# Machine-learning estimates for possibly hypothetical materials (not first-principles results)

We ran ML-r2SCAN on V4Mn3Al (space group No. 47) and found that its abs. cross section per particle volume (small sphere in water, 400–700 nm) is 10.8 μm²/μm³.
When SrNi2Cu (space group No. 166) is calculated with ML-r2SCAN, the abs. cross section per particle volume (small sphere in water, 400–700 nm) is 19.4 μm²/μm³.
When CaCu2Zn2 (space group Cmcm) is calculated with ML-r2SCAN, the abs. cross section per particle volume (small sphere in water, 400–700 nm) is 26.4 μm²/μm³.
We ran ML-r2SCAN+rVV10 on BaAs5 (space group No. 11) and found that its abs. cross section per particle volume (small sphere in water, 400–700 nm) is 8.18 μm²/μm³.
We ran ML-r2SCAN on RuOsAl11 (space group No. 12) and found that its abs. cross section per particle volume (small sphere in water, 400–700 nm) is 8.77 μm²/μm³.
We ran ML-r2SCAN on Y2SnAlC (space group No. 123) and found that its abs. cross section per particle volume (small sphere in water, 400–700 nm) is 14.8 μm²/μm³.
We ran ML-r2SCAN+rVV10 on LaSn2Te4Se (space group No. 148) and found that its abs. cross section per particle volume (small sphere in water, 400–700 nm) is 9.8 μm²/μm³.
When VC2Si (space group No. 40) is calculated with ML-r2SCAN, the abs. cross section per particle volume (small sphere in water, 400–700 nm) is 11.3 μm²/μm³.
When Cu5Si (space group Cmmm) is calculated with ML-r2SCAN, the abs. cross section per particle volume (small sphere in water, 400–700 nm) is 25.4 μm²/μm³.
We ran ML-r2SCAN on Zr2MgPd3Ge4 (space group No. 115) and found that its abs. cross section per particle volume (small sphere in water, 400–700 nm) is 13.9 μm²/μm³.
We ran ML-r2SCAN on RhNbO4 (space group No. 65) and found that its abs. cross section per particle volume (small sphere in water, 400–700 nm) is 5.49 μm²/μm³.
We ran ML-r2SCAN on Mg8GePt3Se4 (space group No. 129) and found that its abs. cross section per particle volume (small sphere in water, 400–700 nm) is 16.5 μm²/μm³.
We ran ML-r2SCAN on Ba2Pd4Y3Bi (space group No. 115) and found that its abs. cross section per particle volume (small sphere in water, 400–700 nm) is 22.7 μm²/μm³.
We ran ML-r2SCAN+U on La12Fe8Cu2Ni8O41 (space group No. 65) and found that its abs. cross section per particle volume (small sphere in water, 400–700 nm) is 6.69 μm²/μm³.
We ran ML-r2SCAN on SrPt4 (space group Imma) and found that its abs. cross section per particle volume (small sphere in water, 400–700 nm) is 16.2 μm²/μm³.
When Ca3Ag9In2 (space group No. 71) is calculated with ML-r2SCAN, the abs. cross section per particle volume (small sphere in water, 400–700 nm) is 29.8 μm²/μm³.
We ran ML-r2SCAN on Sc4CoAu3 (space group P4/mmm) and found that its abs. cross section per particle volume (small sphere in water, 400–700 nm) is 21.8 μm²/μm³.
We ran ML-r2SCAN on Zr5Al3Rh (space group No. 193) and found that its abs. cross section per particle volume (small sphere in water, 400–700 nm) is 14.7 μm²/μm³.
When TiAl4 (space group No. 229) is calculated with ML-r2SCAN, the abs. cross section per particle volume (small sphere in water, 400–700 nm) is 11.9 μm²/μm³.
We ran ML-r2SCAN on YBiZn3 (space group I4/mcm) and found that its abs. cross section per particle volume (small sphere in water, 400–700 nm) is 11.9 μm²/μm³.
When Au3Cu3Zn (space group No. 12) is calculated with ML-r2SCAN, the abs. cross section per particle volume (small sphere in water, 400–700 nm) is 26.5 μm²/μm³.
When ZnGa9Bi2 (space group P4/mmm) is calculated with ML-r2SCAN, the abs. cross section per particle volume (small sphere in water, 400–700 nm) is 4.83 μm²/μm³.
We ran ML-r2SCAN on Ti10Nb6In2Co18Pt3 (space group No. 127) and found that its abs. cross section per particle volume (small sphere in water, 400–700 nm) is 7.80 μm²/μm³.
When Ba3In2AgBi6 (space group No. 164) is calculated with ML-r2SCAN+rVV10, the abs. cross section per particle volume (small sphere in water, 400–700 nm) is 17.3 μm²/μm³.
When Y2SiGa3 (space group No. 44) is calculated with ML-r2SCAN, the abs. cross section per particle volume (small sphere in water, 400–700 nm) is 13.5 μm²/μm³.
We ran ML-r2SCAN on Zr2Ag2Te4Rh (space group No. 21) and found that its abs. cross section per particle volume (small sphere in water, 400–700 nm) is 10.2 μm²/μm³.
We ran ML-r2SCAN on SrZnIr (space group No. 62) and found that its abs. cross section per particle volume (small sphere in water, 400–700 nm) is 15.7 μm²/μm³.
We ran ML-r2SCAN on Mn2Mg2As3 (space group No. 12) and found that its abs. cross section per particle volume (small sphere in water, 400–700 nm) is 11.0 μm²/μm³.
When LaPt2Au3 (space group P6/mmm) is calculated with ML-r2SCAN, the abs. cross section per particle volume (small sphere in water, 400–700 nm) is 16.5 μm²/μm³.
We ran ML-r2SCAN on In9AgGa2 (space group No. 225) and found that its abs. cross section per particle volume (small sphere in water, 400–700 nm) is 3.97 μm²/μm³.
We ran ML-r2SCAN on Zr2Ti7Cd3AgC4 (space group P-6m2) and found that its abs. cross section per particle volume (small sphere in water, 400–700 nm) is 16.3 μm²/μm³.
We ran ML-r2SCAN on Ca3RhAl8 (space group No. 160) and found that its abs. cross section per particle volume (small sphere in water, 400–700 nm) is 14.7 μm²/μm³.